{"compound": "Mn2Al6AgPd2", "space_group": "P63/mmc", "method": "ML-r2SCAN, quasi-harmonic to first order", "mean linear thermal expansion coefficient at 300 K from r2SCAN [ppm/K]": 13}
{"compound": "Cu2Se3Si", "space_group": "Cmc2_1", "method": "ML-DFT-r2SCAN", "α_V/3 at 300 K [ppm/K]": 11}
{"compound": "CGd2O5", "space_group": "P2_1/c", "method": "ML-DFT-r2SCAN", "α_V/3 at 300 K [ppm/K]": 9}
{"compound": "DyMgAgTe3P4S3", "space_group": "R3m", "method": "ML-r2SCAN+rVV10, quasi-harmonic to first order", "mean linear thermal expansion coefficient at 300 K from r2SCAN [ppm/K]": 10}
{"compound": "La2Pt6Si", "space_group": "R-3m", "method": "ML-DFT-r2SCAN", "α_V/3 at 300 K [ppm/K]": 11}
{"compound": "Ga6Mg2Ni3Si10", "space_group": "I-42m", "method": "ML-DFT-r2SCAN", "α_V/3 at 300 K [ppm/K]": 9}
{"compound": "CsS8Sc5", "space_group": "Ia-3d", "method": "ML-r2SCAN+rVV10, quasi-harmonic to first order", "mean linear thermal expansion coefficient at 300 K from r2SCAN [ppm/K]": 12}
{"compound": "Ga3Ge3La2Th", "space_group": "I4_1md", "method": "ML-r2SCAN, quasi-harmonic to first order", "mean linear thermal expansion coefficient at 300 K from r2SCAN [ppm/K]": 14}
{"compound": "B22BaNb15", "space_group": "Cmmm", "method": "ML-DFT-r2SCAN", "α_V/3 at 300 K [ppm/K]": 6}
{"compound": "Cs3F12Fe2KLi2", "space_group": "P6_3/m", "method": "ML-r2SCAN, quasi-harmonic to first order", "mean linear thermal expansion coefficient at 300 K from r2SCAN [ppm/K]": 34}
{"compound": "CuNiS2", "space_group": "P4_2/n", "method": "ML-r2SCAN, quasi-harmonic to first order", "mean linear thermal expansion coefficient at 300 K from r2SCAN [ppm/K]": 7}
{"compound": "CPd2", "space_group": "Pmmn", "method": "ML-r2SCAN, quasi-harmonic to first order", "mean linear thermal expansion coefficient at 300 K from r2SCAN [ppm/K]": 9}
{"compound": "YGaO3", "space_group": "Pnma", "method": "ML-DFT-r2SCAN", "α_V/3 at 300 K [ppm/K]": 8}
{"compound": "Cr5Ir3", "space_group": "I4/mcm", "method": "ML-DFT-r2SCAN", "α_V/3 at 300 K [ppm/K]": 10}
{"compound": "arsenic(III) telluride (As2Te3)", "space_group": "Pm", "method": "ML-DFT-r2SCAN", "α_V/3 at 300 K [ppm/K]": 17}
{"compound": "CuNb4Pd2S12", "space_group": "C2/m", "method": "ML-r2SCAN+rVV10, quasi-harmonic to first order", "mean linear thermal expansion coefficient at 300 K from r2SCAN [ppm/K]": 12}
{"compound": "Al8BiAs7", "space_group": "F-43m", "method": "ML-DFT-r2SCAN", "α_V/3 at 300 K [ppm/K]": 5}
{"compound": "N6S2TaTi5", "space_group": "P-3m1", "method": "ML-r2SCAN, quasi-harmonic to first order", "mean linear thermal expansion coefficient at 300 K from r2SCAN [ppm/K]": 10}
{"compound": "Al3Mn3Si2Zr", "space_group": "Cmcm", "method": "ML-DFT-r2SCAN", "α_V/3 at 300 K [ppm/K]": 12}
{"compound": "Mn2Si", "space_group": "P-3m1", "method": "ML-DFT-r2SCAN", "α_V/3 at 300 K [ppm/K]": 14}
{"compound": "AlHfN5RbZr2", "space_group": "I4/mmm", "method": "ML-r2SCAN, quasi-harmonic to first order", "mean linear thermal expansion coefficient at 300 K from r2SCAN [ppm/K]": 8}
{"compound": "ZrP2", "space_group": "P6222", "method": "ML-DFT-r2SCAN", "α_V/3 at 300 K [ppm/K]": 9}
{"compound": "Ti4C3O", "space_group": "Pm-3m", "method": "ML-DFT-r2SCAN", "α_V/3 at 300 K [ppm/K]": 7}
{"compound": "ClMoO4Tb", "space_group": "C2/m", "method": "ML-r2SCAN, quasi-harmonic to first order", "mean linear thermal expansion coefficient at 300 K from r2SCAN [ppm/K]": 7}